However they are worded, all statements below give machine-learned estimates of the named method's results, not calculations or measurements. Some random noise has been added.

With the ML-HSE06 functional, the complex binding energy for neutral pair from neutral constituents (positive = bound) for a complex of substitutional bromine and a boron interstitial (Br_C–Bᵢ) in diamond (carbon) works out to 3.33 eV.
Note that the ML-HSE06 defect binding energy (pair and separate parts all uncharged, positive means bound) for the 1NN complex of the vanadium adatom with the Fe_W substitutional defect in 1L WSe2 is 3.4 eV.
Entry for an extra molybdenum atom between lattice sites at the buried interface of W-covered Si (001) (remark: an idealized interface): ML-r2SCAN energy of segregation (dopant at the optimal interface site minus dopant in the semiconductor) = -2.3 eV.
[ML-HSE06] The stepwise interstitial binding energy for the N_i defect added to the dopant-decorated vacancy SbV in diamond cubic Si (Fd-3m) (remark: all defects neutral) is about 3.7 eV.
